# Learned estimates of DFT results for possibly hypothetical materials

NiP2O6 (space group P-31m, No. 162), (10-11) slab, from the bulk band edges
functional: ML-DFT-HSE06
ionization potential: 9.73 eV

As55S45 glass
functional: ML-r2SCAN+rVV10
remark: a learned potential made the glass
ρ: 3.49 g cm⁻³

SrLu2S4 (space group Pnma, No. 62)
functional: ML-DFT-r2SCAN
ε∞: 5.55

amorphous Ga34Se66
functional: ML-r2SCAN+D3
remark: a learned potential made the glass
formation energy: -0.49 eV atom⁻¹